Li3Cd20AsS24 [P-3m1] by ML-r2SCAN+rVV10 => predicted bandgap energy 0.21 eV
melt-quenched amorphous B59H16N15C10 (mass density 2.038 g cm⁻³) by ML-r2SCAN meta-GGA (remark: a learned potential made the glass) => static dielectric constant 8.9
Rb2MoBr5Cl [Fmm2] by ML-r2SCAN+U+rVV10 => mh* 2.42 m_0
H12IrRh3 (1 5 0) [Cmcm] by ML-r2SCAN meta-GGA => surface energy γ 0.35 J m⁻²
Ag2MgCr2O8 [Cmcm] by ML-r2SCAN meta-GGA => predicted bandgap energy 1.42 eV
PdPO4 [Pnma] by ML-r2SCAN+U (remark: without LO-TO splitting) => highest optical phonon frequency at Γ 1112 cm-1
KInTe2 [I4/mcm], (102) surface by ML-r2SCAN meta-GGA => surface energy γ 0.25 J m⁻²
Cu(110)/1L-WSSe (Se side down) junction by ML-r2SCAN+rVV10 with HSE06 band edges (remark: this method failed a lab check) => n-type Schottky barrier 0.76 eV
beryllium in gold at 550 K by ML-r2SCAN meta-GGA => segregation free energy at grain boundaries (ΔF_seg) -0.52 eV
hexagonal CdS(10-10) covered by NbRh3(111) by ML-r2SCAN+rVV10 with HSE06 band edges (remark: this method failed a lab check) => n-type Schottky barrier 0.24 eV
Zr2ZnBi [P2_1/m], neutral zinc-site vacancy (V_Zn), Zn-rich conditions by ML-r2SCAN meta-GGA => energy of formation 1.71 eV
Pb5Sb3O9Cl [P6_3/m] by ML-r2SCAN meta-GGA => mh* 2.77 m_0
KNiH4 (1 1 -2) [P2_1/c] by ML-r2SCAN meta-GGA => surface energy γ 0.23 J m⁻²
MoB2(10-11) with a Cu(111) overlayer by ML-r2SCAN+rVV10 (remark: this method failed a lab check) => work of separation 3.56 J m⁻²
Sr2BeSbAs [I4122] by ML-r2SCAN+rVV10 (remark: without LO-TO splitting) => highest optical phonon frequency at Γ 479 cm-1
ThZrO4 [Cmmm], Th–Zr exchange defect, charge: 0 by ML-r2SCAN meta-GGA => energy cost of swapping two nearby atoms 0.36 eV